These calculated values have been blurred a little, so none is exact

monoclinic HfO2, Sr_Hf-Li_i pair; approximate HSE06 (remark: the host may rearrange around Sr_Hf–Li_i(+1)); E(+1/-1) − E_VBM: 1.17 eV